Learned estimates of DFT results for known or invented materials.

| Formula | Space group | Case | Theory | Remark | Result |
|---|---|---|---|---|---|
| InAlN (In content 18.75%)/AlGaN (Al content 37.5%) heterojunction, pseudomorphic on GaN(0001) | - | - | ML-HSE06 with spin–orbit coupling | this method failed a lab check | E_v(In0.1875Al0.8125N) - E_v(Al0.375Ga0.625N) -0.06 eV |
| Sc2Sn2O7 | No. 227 | Sc_i | ML-HSE06 | further charges may be stable | (+/0) charge transition level above the VBM 4.45 eV |
| Li2MgSiS4 | No. 82 | - | ML-r2SCAN, averaged at 300 K, over all directions | - | average effective mass of holes 1.72 m_0 |
| LiLaBe2H8 | No. 147 | - | ML-r2SCAN | - | modulus of rigidity 23.7 GPa |
| TiSb/c-BN(110) metal-semiconductor junction | - | - | ML-r2SCAN with HSE06 band edges | this method failed a lab check | Schottky barrier to the conduction band 3.02 eV |
| ZnSiN2 | Pna21 | Zn migration by the interstitial mechanism, charge: 2, path: the easiest | ML-HSE06 on a learned potential's paths | - | migration energy 0.25 eV |
| Fe2Co3Sb | No. 225 | - | ML-r2SCAN | - | modulus of rigidity 84 GPa |
| TlSe(SeH) | No. 62 | (100) slab | ML-r2SCAN+rVV10 | - | VBM depth below vacuum 5.25 eV |
| stack of two V2GeS6 monolayers | - | - | ML-r2SCAN+rVV10 | this method failed a lab check | separation work 0.319 J/m² |
| Hf21Zr3In24Rh16 | No. 11 | - | ML-r2SCAN | - | estimated band gap E_g 0.00 eV |
| Zn21Ga3SiIr7 | No. 71 | - | ML-r2SCAN | - | modulus of rigidity 56 GPa |
| SiO2/HfO2 (amorphous, oxide dipole layer with Eu/Mg = 75/25) | - | - | ML-r2SCAN | a learned potential made the glass; this method failed a lab check; the HfO2 is largely crystalline | threshold-voltage change (ΔV_TH) -0.402 V |
| GaAsSb (Sb content 50%)/GaAsSb (Sb content 6.25%) heterojunction, pseudomorphic on Ge(110) | - | - | ML-HSE06 with spin–orbit coupling | this method failed a lab check | E_v(GaAs0.5Sb0.5) - E_v(GaAs0.9375Sb0.0625) 0.56 eV |
| CaLaCuSe3 | No. 63 | Cu_La, at the chemical potential limit most favorable to the defect | ML-r2SCAN+rVV10 with HSE06 band edges | further charges may be stable | defect formation energy E^f for a mid-gap Fermi level 1.16 eV |
| MgRhBi | Cmcm | - | ML-r2SCAN | - | room-temperature resistivity 35.3 μΩ-cm |
| La3Au3Bi4 | I-43d | - | ML-r2SCAN+rVV10 | - | total (electronic + ionic) dielectric constant 33.2 |